compound	symmetry	system	method	remark	result
Ag2Cr2O7 (silver(I) dichromate)	P-1, No. 2	(010) surface, from the bulk band edges	ML-HSE06	-	conduction band minimum below the vacuum level 5.25 eV
BiSc3O6	Cmmm	-	ML-r2SCAN	-	energy of formation including the spin-orbit interaction -3.08 eV/atom
Rb4Hf3S14	C2/c, No. 15	-	ML-r2SCAN + SOC	-	spin splitting ΔCB 0.0 meV
RbGaH3	P21/c, No. 14	V_Ga×	ML-r2SCAN	-	vacancy-induced Δμ_tot 1.035 μ_B
Hf2ReO6	C2/m, No. 12	-	ML-r2SCAN+U+rVV10	-	magnetic polarization J 0.002 T
Pbca palladium diselenide (001) on F-43m zinc telluride (110)	-	-	ML-r2SCAN+rVV10 with HSE06 band edges	-	conduction band lineup (PdSe2 measured from ZnTe) -1.10 eV
Y3P2	R-3c, No. 167	-	ML-r2SCAN	-	interband part of Im ε(ω) at a photon energy of 5 eV 7.69
MnFe2F8	Fmmm, No. 69	-	ML-r2SCAN+U and HSE06	-	ionic dielectric constant ε_ion 6.6
Y3Pd2CuZn3	P-62m, No. 189	-	ML-r2SCAN	-	interband part of Im ε(ω) at a photon energy of 3 eV 10.4
Cu2ZnGeTe3S	Cm, No. 8	Al_Ge	ML-r2SCAN+rVV10 with HSE06 band edges	further charges may be stable	(-/0) level's depth below the conduction band minimum 0.44 eV
Ba2Hf5Sn3Se15	P21, No. 4	-	ML-HSE06	-	estimated direct gap Eg,dir with spin-orbit coupling included 1.47 eV
Zn3GaB6AsO12	R3m, No. 160	-	ML-r2SCAN	-	electronic zero-frequency reflectivity R(0) 0.095
IrTe3	P21/m, No. 11	-	ML-optB86b-vdW	-	calculated density 9.2 g/cm3
MoAl5–Ga2AsP(001) interface	-	-	ML-r2SCAN with HSE06 band edges	this method failed a lab check	p-type SBH 0.90 eV
Sc2MnSi	Amm2, No. 38	-	ML-r2SCAN	-	real part of the dielectric function at 633 nm 0.0
BiGaO3	P4mm, No. 99	-	ML-r2SCAN	-	cohesive energy (E_coh) 4.39 eV/atom